Estimates, from a fitted model

compound | ML-estimated melting temperature [kelvin]
PdBe$_{3}$: 1762
DyK$_{3}$Cl$_{6}$: 998
I4$_{1}$/a TlAsO$_{4}$: 1028
Rb<sub>2</sub>MoI<sub>6</sub>: 768
Nd<sub>3</sub>RhSi<sub>3</sub>: 1754
ZnS$_{4}$B$_{2}$: 1263
CsYbO2: 1961
CaCsH$_{6}$N$_{3}$: 667